Estimated by a model fitted to DFT

We ran estimated r²SCAN+rVV10 on the osmium(0001)/HoTl(111) interface and found that its ideal work of separation (W_sep) is 3.18 J/m².